Estimated by a model fitted to DFT

formula, system, method, remark, result
h-BN, Fe on B's site next to a vacancy of B, ML-HSE06, -, binding energy associated with Fe_B(-1) + v_B(-1) → Fe_B–v_B(-2) 1.87 eV
baddeleyite-type HfO2, S_O-K_i complex, estimated HSE06, shallow levels aren't counted, transition level for +7/+5 relative to the VBM 0.73 eV